These calculated values have been blurred a little, so none is exact.

Within approximate HSE06, the metastable (-2/-3) defect level below the bottom of the conduction band for Sr on Hf's site next to interstitial H in monoclinic HfO2 (P21/c) comes to about 2.85 eV.
Using approximate HSE06, we find that the metastable (0/-1) defect level below the bottom of the conduction band for As_Te in zincblende cadmium telluride (F-43m) is about 1.31 eV.
The approximate HSE06 prediction for the metastable (0/-1) defect level below the bottom of the conduction band of Sr_Hf in ferroelectric orthorhombic hafnia is 5.3 eV.
For Ge_Al-O_N in 2H-aluminum nitride, approximate HSE06 gives the metastable donor ionization energy (+1/0) as 2.18 eV.
With the approximate HSE06 functional, the metastable (+6/+5) defect level below the bottom of the conduction band for C_O-S_O in monoclinic gallium(III) oxide (remark: C_O–S_O(+6) may not be converged; the host may rearrange around C_O–S_O(+6)) works out to 1.88 eV.
This section concerns Cl_O-Si_Zr in monoclinic zirconium dioxide, whose metastable (+2/+1) defect level below the bottom of the conduction band in approximate HSE06 is about 4.81 eV.
Our approximate HSE06 estimate of the metastable (0/-1) defect level below the bottom of the conduction band for Mg_Ti in rutile titania (remark: sensitive to the host's soft mode) is about 2.4 eV.
Modelling N_O-H_i in hafnia (Pca21) with approximate HSE06, one finds that the metastable (+2/+1) defect level below the bottom of the conduction band is 4.08 eV.
For B on Si's site next to interstitial Na in α-quartz SiO2 (P3221) (remark: the host may rearrange around B_Si–Na_i(-2); some electrons of B_Si–Na_i(-2) may be the host's own), the metastable (-1/-2) defect level below the bottom of the conduction band expected from approximate HSE06 is about 1.4 eV.
The approximate HSE06 functional places the metastable (0/-1) defect level below the bottom of the conduction band for As_Si-Zr_Si in low quartz (silicon dioxide) (remark: the host may rearrange around As_Si–Zr_Si(-1)) at 4.0 eV.
Approximate HSE06 metastable (0/-1) defect level below the bottom of the conduction band for Mg_Hf-Ti_Hf in hafnia (Pca21) (remark: the host may rearrange around Mg_Hf–Ti_Hf(0)): 4.41 eV.
The table lists the approximate HSE06 metastable (+4/+3) defect level below the bottom of the conduction band for N_O in hexagonal lanthana (remark: N_O(+4) may not be converged; N_O(+3) may not be converged) as 3.57 eV.
The approximate HSE06 functional places the metastable (+4/+3) defect level below the bottom of the conduction band for N_O-Vac_O in monoclinic zirconium dioxide (P21/c) at 3.6 eV.
Approximate HSE06 metastable donor ionization energy (+1/0) for La_Sr-Mg_Ti in antiferrodistortive STO (remark: sensitive to the host's soft mode; the perfect host can distort, which the reference lacks; the host may rearrange around La_Sr–Mg_Ti(+1)): about 2.50 eV.
Our approximate HSE06 estimate of the metastable (-1/-2) defect level below the bottom of the conduction band for Ca_Hf-In_Hf in monoclinic hafnia (remark: the host may rearrange around Ca_Hf–In_Hf(-1)) is about 3.21 eV.
For La_Zr-N_O in zircon (ZrSiO4) (remark: La_Zr–N_O(+3) may not be converged; the host may rearrange around La_Zr–N_O(+3)), we find the approximate HSE06 metastable (+3/+2) defect level below the bottom of the conduction band to be about 5.07 eV.
